Compound, Space group, Case, Functional, Remark, Result
"amorphous aluminum indium tin oxide (In/(Al+In+Sn) = 0.39, Sn/(Al+In+Sn) = 0.15)", -, -, ML-r²SCAN with HSE06's shift, a learned potential made the glass; this method failed a lab check, predicted Tauc gap 3.02 eV
ErIrPtSr2, "P4/nmm, tetragonal", (001) face, ML-r²SCAN, -, surface energy 0.37 J/m2
CoTi2S, P42/n, (001) surface, ML-r²SCAN, -, surface energy 1.29 J/m2
P41212 TeO2(100) on I-42d CuAlSe2(110), -, -, ML-r²SCAN+rVV10, this method failed a lab check, work of separation 0.68 J/m²
PaGeTe, "I4/mmm, tetragonal", -, ML-r²SCAN, -, formation energy -0.79 eV/atom
ZrS3 monolayer/Cd (10-10), -, -, ML-r²SCAN+rVV10 with HSE06 band edges, this method failed a lab check, electron barrier 0.05 eV
MgAl4N4, "Fmmm, orthorhombic", -, ML-r²SCAN and HSE06, -, electronic permittivity 5.20
Hf3SnSi, "Cmcm, orthorhombic", (130) face, ML-PBEsol, -, work function 4.26 eV
"HgMgTe (31.25% Hg)/CdMgTe (87.5% Cd) heterostructure, (001) orientation, at the in-plane lattice constant of CdTe", -, -, ML-HSE06 with spin–orbit coupling, this method failed a lab check, electron barrier from the first layer into the second -0.01 eV
HfTaCu, "P4/nmm, tetragonal", -, ML-r²SCAN, -, predicted band gap 0.00 eV
Sm2Si2O7 (samarium pyrosilicate), "P-1, triclinic", "(010) face, from the bulk band edges", ML-r²SCAN, 4f levels left out, ionization potential 7.29 eV
Ca8PdAs2, "C2/m, monoclinic", -, ML-r²SCAN, -, bulk modulus 29.1 GPa
NaMgN, "P4/nmm, tetragonal", "neutral vacancy on the nitrogen sublattice, N-rich", ML-r²SCAN, -, formation energy 3.02 eV
Ag3SbS3 (silver orthothioantimonite), "R3c, rhombohedral", -, ML-HSE06, -, electronic permittivity 7.46
Bi4Ge3O12, I-43d, Pb on Bi's site, ML-HSE06, further charges may be stable, transition level above valence band (+1/0) 1.07 eV
RhHfTe, P4/nmm, -, ML-r²SCAN, -, formation energy -0.76 eV/atom
film of Bi (0001) on CuAlO2 (01−12), -, -, ML-r²SCAN+rVV10 with HSE06 band edges, -, electron barrier 1.66 eV
Ge5Ga3, "Cm, monoclinic", -, ML-r²SCAN+rVV10, -, predicted band gap 0.00 eV
Cs8Cd4Cu4I3Br21, "P-1, triclinic", -, ML-r²SCAN+rVV10, -, predicted band gap 0.33 eV
Sc3ZrMn8, Pmma, -, ML-r²SCAN, -, bulk modulus 66 GPa
SrAlO(BO3), "Pccn, orthorhombic", -, ML-r²SCAN, -, shear modulus 28.4 GPa
RbV(CO3)2, "P-1, triclinic", -, ML-r²SCAN+U, without LO-TO splitting, highest zone-center phonon 1501 cm-1
Rb4PbO4, "P-1, triclinic", -, ML-r²SCAN, -, electronic permittivity by r2SCAN 3.03
MnPd3Ge2, "P-62m, hexagonal", -, ML-r²SCAN, -, shear modulus 43.5 GPa
C2/c CaGa4O7(20-1) on F-43m BP(110), -, -, ML-r²SCAN+rVV10, this method failed a lab check, work of separation 1.57 J/m²
Tl2AuSb2S6, P-1, -, ML-r²SCAN, -, formation energy -0.26 eV/atom
CdAl2SiSb4, "I-42m, tetragonal", -, "ML-r²SCAN+rVV10, quasi-harmonic to first order", -, mean linear thermal expansion at 300 K by r2SCAN 5.3 10⁻⁶/K
Ta2Ti4Co6C, "P6_3/mmc, hexagonal", -, ML-r²SCAN, -, mean linear thermal expansion at 300 K 7.9 ppm/K
TaB2 on Ge(001), -, -, ML-r²SCAN, -, interface energy 1.43 J/m²
K5Ac3La2Te5O5, "P-1, triclinic", -, ML-r²SCAN, -, hole mass 1.30 m_e
Al in the Pd matrix (T = 550 K), -, -, ML-r²SCAN, -, free energy of segregation to grain boundaries -0.17 eV
CuInTl2, I-42d, -, ML-r²SCAN, -, bulk modulus 45.3 GPa